A fitted model's guesses for possibly hypothetical materials.

amorphous P4Sn64Si32 / ML-r2SCAN+rVV10 (remark: a learned potential made the glass) / Young's modulus 59 GPa
amorphous Hf38Al33Ta21Ni8 oxide / ML-r2SCAN+rVV10 (remark: a learned potential made the glass) / formation energy -3.3 eV/atom
chalcopyrite MgGeAs2(001) on top of orthorhombic TcP3(100) / ML-r2SCAN+rVV10 (remark: this method failed a lab check) / work of separation 1.6 J/m²
K3SbO (space group Cm), H_i / an ML model of the study of a defect (r2SCAN+rVV10, against HSE06's band edges) (remark: further charges may be stable) / defect's formation energy in mid-gap, under the growth that favours it 1.0 eV
Ir(001)/LaAlO3(11−20) (rhombohedral perovskite structure) / ML-r2SCAN+rVV10 with HSE06 band edges / electron barrier 2.1 eV
Te14Mo2P3W3S14 (space group P21/m) / ML-r2SCAN+rVV10 / shear modulus 12 GPa
CaBa2Sb2S7 (space group R-3m) / ML-r2SCAN+rVV10 (remark: without LO-TO splitting) / top optical phonon 357 cm-1
P2PtSeS4 (space group Cm), Se_P / ML-DD-RSH-CAM (remark: further charges may be stable) / transition level above valence band (+1/0) 0.9 eV
cubic ScAl3(100) on top of orthorhombic TcP3(100) / ML-r2SCAN+rVV10 (remark: this method failed a lab check) / work of separation 2.5 J/m²
3C-Ag(111) on top of monoclinic ZrS3(001) / ML-r2SCAN+rVV10 (remark: this method failed a lab check) / work of separation 0.8 J/m²
La3MgRu2 (space group P4/mmm), neutral Mg vacancy, Mg-rich / ML-r²SCAN / defect formation energy 0.7 eV
BiCuTeS (space group R3m), temperature: 300 / ML-r²SCAN / mean lattice thermal conductivity with one isotope of each element at 300 K by the Boltzmann equation in r2SCAN 1.5 W/(m K)